Estimated by a model fitted to DFT

At the surrogate r²SCAN+rVV10 level, a film of fcc Cu(100) on hexagonal AuSn(10-11) shows a work of separation of 2.32 J/m².
According to surrogate r²SCAN+rVV10, a film of orthorhombic ScGe(001) on cubic HoTl(110) has a work of separation of 1.89 J/m².
At the surrogate r²SCAN+rVV10 level, a film of rhombohedral Ti₂O₃(01-12) on trigonal AlPO₄(10-10) (remark: this method failed a lab check: work of separation) shows a work of separation of 1.28 J/m².
According to surrogate r²SCAN+rVV10, a film of CsCl-type HoMg(100) on tetragonal CoPt(101) has a work of separation of 3.79 J/m².
According to surrogate r²SCAN+rVV10, a film of tetragonal W₂B(001) on orthorhombic ZnSb(100) (remark: this method failed a lab check: work of separation) has a work of separation of 3.11 J/m².
According to surrogate r²SCAN+rVV10, a film of CsCl-type HoRh(100) on rhombohedral BaTiO₃(11-20) (remark: this method failed a lab check: work of separation) has a work of separation of 2.13 J/m².
At the surrogate r²SCAN+rVV10 level, a film of hexagonal NiSb(10-11) on cubic TiRu(100) shows a work of separation of 4.05 J/m².
At the surrogate r²SCAN+rVV10 level, the AgMg(110)/rock salt-type KCl(110) interface (remark: this method failed a lab check: a work of adhesion's change between two substrates) shows a work of separation of 0.37 J/m².